Surrogate-model predictions

2H-MoS₂, vacancy-Y pair (V_Mo–Y_Mo) by estimated HSE (remark: shallow levels aren't counted) -> (0/-1) charge transition level above the VBM 0.06 eV
GaN, Ta-Ge pair (Ta_Ga–Ge_Ga) by ML-predicted HSE -> association energy (Ge_Ga⁺¹ + Ta_Ga⁺¹ -> (Ge_Ga-Ta_Ga)⁺², positive = bound) -0.38 eV
ZnTe, interstitial B diffusion, q = +3 by ML-estimated r²SCAN -> migration barrier 0.94 eV
ferroelectric orthorhombic HfO₂, Mn-vacancy pair (Mnᵢ–V_O) by estimated HSE -> association energy (V_O⁻¹ + Mnᵢ⁻¹ -> (V_O-Mnᵢ)⁻², positive = bound) 1.04 eV
TiO2 [I41/amd], H migration by the interstitial mechanism, anatase, charge -1 by estimated HSE -> migration barrier 0.71 eV
beta-Ga₂O₃ [No. 12], Be-As pair (Be_Ga–As_Ga) by ML-predicted HSE -> association energy (As_Ga⁺² + Be_Ga⁻¹ -> (As_Ga-Be_Ga)⁺¹, positive = bound) 0.98 eV
sinoite (Si₂N₂O), vacancy-I pair (V_N–I_O) by surrogate HSE -> association energy (neutral defects, positive = bound) 4.01 eV
4H-SiC, N-Cl pair (N_C–Cl_C) by estimated HSE (remark: shallow levels aren't counted) -> (+1/0) charge transition level above the VBM 2.3 eV